- orthorhombic Fe3DySi2 (space group No. 59): ML-r2SCAN meta-GGA shear modulus 71 GPa
- trigonal Cd3Si5Hg2Te15 (space group No. 162): ML-r2SCAN meta-GGA shear modulus 11.0 GPa
- tetragonal Tl5Y3 (space group No. 140): ML-r2SCAN meta-GGA shear modulus 26.1 GPa
- tetragonal Zr3TaLa (space group No. 107): ML-r2SCAN meta-GGA shear modulus 26.8 GPa